# Values estimated by a neural network for possibly hypothetical materials (not first-principles results)

When amorphous Si84La8Al8 oxynitride with 9% N is calculated with an ML model of a learned potential, the density is 2.67 g/cm³. When amorphous Si57Al37Ti6 oxide is calculated with an ML model of a learned potential, the density is 2.40 g/cm³. When amorphous Si68Sc22Y10 oxide is calculated with an ML model of a learned potential, the density is 2.77 g/cm³. We ran an ML model of a learned potential on amorphous Ge3Si3As2Te92 and found that its density is 5.65 g/cm³. We ran an ML model of a learned potential on amorphous Ge46Te19Se35 and found that its density is 4.89 g/cm³. When amorphous Al78As19Sr3 oxide is calculated with an ML model of a learned potential, the density is 3.25 g/cm³. When amorphous As36Sb5Te18Se41 is calculated with an ML model of a learned potential, the density is 4.69 g/cm³. We ran an ML model of a learned potential on amorphous S60Mg28Y7Ta5 oxide and found that its density is 3.26 g/cm³.